Wherever a method is named below, the value is a machine-learned estimate of what it would give, not a calculation or measurement. Some random noise has been added.

Modelling the B interstitial at the Si(111) face beneath a layer of TiAl2 (remark: an idealized interface) with ML-estimated r2SCAN, one finds that the segregation energy (energy change on moving the dopant from inside the semiconductor to its most stable interface site) is -2.8 eV.
ML-estimated r2SCAN | Sn substituting for Si at the amorphous Ga2O3/Si3Ge(001) interface (remark: an idealized interface; a learned potential made the glass) | bulk-to-interface segregation energy | 0.19 eV
Question: For Ga on a host lattice site at the interface of SiGe(110) with an overlayer of Pb (fcc) (remark: an idealized interface), what is the interface segregation energy in ML-estimated r2SCAN? Answer: -0.5 eV.
Turning to a single H interstitial in the interfacial region of Pb/SiGe(110) (remark: an idealized interface), the ML-estimated r2SCAN best-site segregation energy (interface minus semiconductor interior) amounts to -1.34 eV.
In ML-estimated r2SCAN, the segregation energy per dopant atom associated with a single Zn atom replacing Ge at the boundary between Ge(001) and a film of Cd (remark: an idealized interface) is -0.7 eV.
Going by ML-estimated r2SCAN, the segregation energy (dopant energy at the best interface site minus that inside the semiconductor) for an interstitial Fe atom at the interface of Ni on Si(001) (remark: an idealized interface) should be -2.4 eV.
